Be₃Zn₃₂CdS₁₆O₂₀ in No. 129 / ML-r2SCANh / predicted energy gap 2.4 eV
Ca2CdSnO4 in I-4 / ML-r2SCAN meta-GGA / predicted energy gap 1.6 eV
Pt6CuAuB2 in Imm2 / ML-r2SCAN meta-GGA / predicted energy gap 0.0 eV
Ge(SO4)(TeO3) in P-3 / ML-r2SCAN+rVV10 / predicted energy gap 4.0 eV